monolayer PtSe2 on TiN(110) by ML-r2SCAN+rVV10 with HSE06 band edges (remark: this method failed a lab check) → φBn 0.80 eV
amorphous Ga0.65Sn0.19In0.16O1.59 by ML-r2SCAN+rVV10 (remark: a learned potential made the glass) → mass per unit volume 5.88 g/cm^3
CdZnO2 (P3m1) by ML-DFT (r2SCAN) → directionally averaged lattice thermal conductivity κl at room temperature for a monoisotopic composition (Peierls–Boltzmann equation, r2SCAN) 13.1 W/m-K
hexagonal BaK2 (P63/mmc, no. 194), (11-23)-oriented surface by ML-r2SCAN+rVV10 → surface energy 0.20 J/m2
CsCu5S3 (Pmma) by ML-DFT (r2SCAN) → rigidity modulus 17.3 GPa
β-Ga0.75Al1.25O3/β-Ga2O3 heterojunction on a (001) β-AlIn0.25Ga0.75O3 substrate by an ML model of a dielectric-dependent hybrid+SOC (remark: this method failed a lab check) → VBO (β-Al1.25Ga0.75O3 relative to β-Ga2O3) -0.18 eV
gallium selenide (0001) [P-6m2] on top of hexagonal cadmium sulfide (0001)A by ML-r2SCAN+rVV10 with HSE06 band edges → VBO (GaSe relative to CdS) 0.32 eV
monoclinic CsRbSe4TlV (P21/c, no. 14) by ML-r2SCAN and r2SCAN+rVV10 → high-frequency dielectric constant 5.12